Sc12Co9Si4Ir3Pd3 (space group Cm) by ML-r2SCAN => highest plasma frequency 2.81 eV
SrCu2(InO3)2 (space group I-42m) by ML-r2SCAN => vibrational free energy (298 K) 23 meV/atom
Hf5Pd4P4 (space group I4/m) by ML-r2SCAN => unscreened plasma energy of free electrons 2.94 eV
IrMgRhSc (space group F-43m) by ML-r2SCAN => interband ε2 (2 eV) 12.8
La2Rh4IrC4 (space group P4/mmm) by ML-r2SCAN => elastic constant (C11) 334 GPa
BaO8TiV2 (space group P-3) by ML-r2SCAN => distance to the next conduction band 0.10 eV
AsS4Si3Y8 (space group R-3m) by ML-r2SCAN => interband ε2 (5 eV) 6.79
Ac2As3BiMg2Rb2 (space group Pca21) by ML-r²SCAN+rVV10 => distance to the next valence band 0.036 eV
CoMg3Rh2Y3 (space group P-62m) by ML-r2SCAN (remark: probably metallic, and in good metals electrons carry most of the heat) => minimum lattice thermal conductivity 0.713 W/(m K)
PdSc6Sn5 (space group Cmmm) by ML-r2SCAN => transverse sound speed 2.27 km/s
Ba2Cu3PdSn4 (space group P-4m2) by ML-r2SCAN => reflectance (550 nm) 48.6 %
Al2BaSnZn2 (space group Immm) by ML-r2SCAN => absorption of a small sphere in water (700 to 1350 nm) 3.57 μm²/μm³
GaTe8V4 (space group F-43m) by ML-r²SCAN+rVV10 => reflectance (450 nm) 39.2 %
Be2Ca2O9S3Si4 (space group P1) by ML-r²SCAN with spin–orbit coupling => conduction spin splitting 0.0 meV
C16H13Cl4Rh (space group R3) by ML-r²SCAN with spin–orbit coupling => conduction spin splitting coefficient α 0.0608 eV Å
SnGa7 (space group Fm-3m) by ML-r2SCAN => daylight through a 10 nm film 9.1 %
GeO6Pb2Pu (space group C2/m) by ML-r2SCAN => magnetic moment 0.061 μB/atom
HfMn4Pt8Ta3 (space group Fm-3m) by ML-r2SCAN => hydrostatic bulk modulus 212 GPa
ScAlF6 (space group Imma) by ML-r²SCAN shifted to the HSE06 gap => onset of direct absorption at 10 per μm 9.57 eV
H6MnO6P2Sn2 (space group P-1) by ML-r²SCAN+rVV10 shifted to the HSE06 gap => direct absorption at 589 nm 0.0 per μm
ordered Zr0.8Hf0.2Pd (space group P4/mmm) by ML-r2SCAN => Debye temperature 210 K
Ca2MgO6Os (space group P21/c) by ML-r2SCAN => magnetisation 0.170 T
FeNdRu2 (space group R-3m) by ML-r2SCAN (remark: 4f moments left out) => size of the spin polarisation at Fermi level 3.1 %
BaLa4S5 (space group C2/m) by ML-r²SCAN+rVV10 => reflectance (633 nm) 39.2 %